Estimates for ideal, clean interfaces

film of H-phase Ti₂AlN(0001) on trigonal CaCd₂As₂(0001) / estimated r2SCAN+rVV10 (remark: this method failed a lab check: work of separation) / ideal work of separation (W_sep) 2.58 J m⁻²
film of hexagonal Nb₃S₄(11-20) on fcc Cu(111) / estimated r2SCAN+rVV10 / ideal work of separation (W_sep) 1.31 J m⁻²
film of tetragonal W₂B(101) on tetragonal TiH₂(101) / estimated r2SCAN+rVV10 / ideal work of separation (W_sep) 3.83 J m⁻²
film of cubic Mo₃Ge(110) on rhombohedral RbHoS₂(10-14) / estimated r2SCAN+rVV10 (remark: this method failed a lab check: work of separation) / ideal work of separation (W_sep) 1.71 J m⁻²
Pm-3m NiAl(110) on R-3c AlF3(11-20) / estimated r2SCAN+rVV10 (remark: this method failed a lab check: work of separation) / ideal work of separation (W_sep) 0.62 J m⁻²
film of α-Co₂Si(001) on hexagonal Re(0001) / estimated r2SCAN+rVV10 / ideal work of separation (W_sep) 4.95 J m⁻²
film of B2 TbZn(111) on cubic TiN(100) / estimated r2SCAN+rVV10 / ideal work of separation (W_sep) 2 J m⁻²
film of hexagonal Zn(0001) on tetragonal Zr₅Te₄(110) / estimated r2SCAN+rVV10 / ideal work of separation (W_sep) 1.02 J m⁻²